- β-Al1.25Ga0.75O3/β-Ga2O3 on β-In0.25Ga1.75O3(010): an ML model of a dielectric-dependent hybrid with spin–orbit coupling (remark: this method failed a lab check) electron barrier from β-Al1.25Ga0.75O3 into β-Ga2O3 -1.2 eV
- β-(InxGa1−x)2O3 (x = 0.25)/β-Ga2O3 heterojunction, (001) orientation, at the in-plane lattice constant of β-Al0.5In0.25Ga1.25O3: an ML model of a dielectric-dependent hybrid with spin–orbit coupling (remark: this method failed a lab check) electron barrier from β-In0.5Ga1.5O3 into β-Ga2O3 0.3 eV
- β-Al0.25In0.25Ga1.5O3/β-Al1.5Ga0.5O3 on β-AlGaO3(001): an ML model of a dielectric-dependent hybrid with spin–orbit coupling (remark: this method failed a lab check) electron barrier from β-Al0.25In0.25Ga1.5O3 into β-Al1.5Ga0.5O3 1.4 eV
- BaTiO3/YxBi1−xScO3 (x = 0.5) heterojunction, (001) orientation, at the in-plane lattice constant of PbSnO3: an ML model of a dielectric-dependent hybrid with spin–orbit coupling (remark: this method failed a lab check) electron barrier from BaTiO3 into Y0.5Bi0.5ScO3 1.5 eV